Properties predicted by machine learning for real and hypothetical materials

Calculations on Ni6GaGe (space group P4/mmm) with ML-r2SCAN yield an energy gain of the FM state over the most stable alternative spin configuration of 6 meV per magnetic atom.
With ML-r²SCAN+U, we obtain for FeIr2O4 (space group I4_1/amd) an energy gain of the FM state over the most stable alternative spin configuration of -12 meV per magnetic atom.
Calculations on Ba3EuO4 (space group P4/mmm) with ML-r2SCAN yield an energy gain of the FM state over the most stable alternative spin configuration of -2 meV per magnetic atom.
Calculations on EuHfCr3As5 (space group Pnma) with ML-r2SCAN yield an energy gain of the FM state over the most stable alternative spin configuration of -37 meV per magnetic atom.